Machine-learning estimates, not calculations

## Fm-3m TaN(100) on I41/amd WB(112)
ML-r²SCAN+rVV10 results
work of separation (WoS): 3.63 J/m²

## C2/m Nb6C5(021) on Im-3m Mo(110)
ML-r²SCAN+rVV10 results
work of separation (WoS): 3.86 J/m²

## orthorhombic YGe₃(010)/orthorhombic Pd₃Te₂(021) stack
ML-r²SCAN+rVV10 results
work of separation (WoS): 2.69 J/m²

## tetragonal HgCdTe₂(001) [zincblende (100)]/cubic silver oxide (100) stack
ML-r²SCAN+rVV10 results
work of separation (WoS): 1.13 J/m²

## hexagonal ScAl₃C₃(0001)/rhombohedral strontium nitride bromide (0001) stack
ML-r²SCAN+rVV10 results
work of separation (WoS): 0.74 J/m²

## P63/mmc Na3Sb(0001) on Pnma BeAl2O4(100)
ML-r²SCAN+rVV10 results
work of separation (WoS): 1.69 J/m²

## fcc aluminum(100)/bcc niobium(100) stack
ML-r²SCAN+rVV10 results
work of separation (WoS): 3.91 J/m²

## cubic yttrium dodecaboride (100)/rhombohedral barium hexafluorotitanate (101̄0) stack
ML-r²SCAN+rVV10 results
remark: this method failed a lab check: work of separation
work of separation (WoS): 0.59 J/m²

## Fm-3m AcH2(111) on P21/c Co2Al9(101)
ML-r²SCAN+rVV10 results
work of separation (WoS): 1.69 J/m²

## cubic gallium antimonide (100)/CsCl-type thallium chloride (100) stack
ML-r²SCAN+rVV10 results
work of separation (WoS): 0.3 J/m²

## hafnium oxide (001) (Pbca)/tetragonal Ca₄As₂O(001) stack
ML-r²SCAN+rVV10 results
work of separation (WoS): 1.23 J/m²

## AuCu3-type TmIn₃(100)/tetragonal pentaniobium trisilicide (100) stack
ML-r²SCAN+rVV10 results
work of separation (WoS): 2.92 J/m²